Surrogate-model predictions

With ML-r2SCAN+rVV10, we obtain for tetragonal MnPt(001)/tetragonal YSi2(001) a work of separation of 4.24 J/m2.